ML-r2SCAN+U+rVV10, with HSE06's ε∞ predicts that V3SeO6 [R3, #146] has a static dielectric constant ε_0 of 19.2.